Neural-network predictions for real and hypothetical materials:

[ML-r²SCAN+rVV10] Sb₆Te₂Se₄S₃ (Pnma), (011) surface, from the bulk band edges: ionization potential = 5.49 eV
[ML-hybrid DFT (HSE06)] LaCrS3 (Pnma), (101) surface, from the bulk band edges: ionization potential = 5.77 eV
[ML-DFT (r2SCAN)] V₄GeSe₄S₄ (F-43m), (100) surface, from the bulk band edges: ionization potential = 5.33 eV
[ML-r²SCAN+U] manganese hexafluorozirconate (MnZrF₆) (Fm-3m), (100) surface, from the bulk band edges: ionization potential = 7.78 eV
[ML-hybrid DFT (HSE06)] BaCa₂O₃ (Cmc2₁), (110) surface, from the bulk band edges: ionization potential = 4.24 eV
[ML-DFT (r2SCAN)] Pr₃Hf₆Ge₂Bi₃O₂₅ (C2/c), (100) surface, from the bulk band edges (remark: 4f levels left out): ionization potential = 5.89 eV
[ML-hybrid DFT (HSE06)] Ca2Ge (Pnma), (100) surface, from the bulk band edges: ionization potential = 2.43 eV
[ML-DFT (r2SCAN)] FeThTe (F-43m), (100) surface, from the bulk band edges: ionization potential = 3.59 eV
[ML-r²SCAN+rVV10] Li₃(NH₃)₁₂AsSe₄ (I-43m), (100) surface, from the bulk band edges: ionization potential = 4.24 eV
[ML-hybrid DFT (HSE06)] BaSrHf₂ZnO₇ (P-42₁m), (301) surface, from the bulk band edges: ionization potential = 6.31 eV
[ML-hybrid DFT (HSE06)] RbKCoO₃ (P2₁/m), (100) surface, from the bulk band edges: ionization potential = 4.28 eV
[ML-DFT (r2SCAN)] BaPt₄P₆ (R-3), (0001) surface, from the bulk band edges: ionization potential = 3.26 eV